Estimates, from a fitted model

Columns: ML-estimated band-gap energy [electron-volts]; ML-estimated melting point [K]; ML-estimated enthalpy of formation from the elements [eV/atom]; ML-estimated bulk modulus B [GPa]
As0.96Bi0.04OsS: 1.21 1694 -0.42 170
Li6MoO6: 3.48 1291 -2.23 75
Te3As1.92P0.08: 0.70 658 -0.04 34
Na6ZnS4: 3.44 1241 -1.26 33
Ga1.99Ti0.01O3: 4.92 2037 -2.27 190
NaNdV4O12: 2.71 1282 -2.64 72
Rb2LiGaCl6: 5.56 718 -1.97 22
CaZrO0.4S2.6: 2.37 1633 -2.25 79
CuAs5Se8: 1.22 651 -0.16 27
Cd0.96Al0.04S (#225): 2.56 1427 -0.77 71
KYGeSe4: 2.24 1159 -1.29 24
ErCr(AgF2)2: 1.98 1152 -2.40 67
Ba0.2Sr0.8ZnSO: 3.57 1562 -2.10 70
Si0.33Cr0.67O2 (#136): 1.04 1711 -2.39 240
ScCuO(AsO4): 3.01 1601 -2.14 100
Mg2TiNiH7: 1.01 1026 -0.28 73
SrCuGe2O6: 2.87 1563 -2.06 90
Cu0.88Ag0.03Ni0.07InTe2: 0.95 997 -0.31 42
V3Bi(SrO4)3: 2.64 1507 -2.72 74
CsNdS1.96Se0.04: 3.49 1800 -2.11 43
NaTiSbO5: 3.29 1485 -2.38 100
BaEu2Te3: 2.16 1770 -1.99 35
Cs2GeBr3.11Cl2.89: 2.78 693 -1.52 11
MgAl2Se4: 3.46 1368 -1.24 44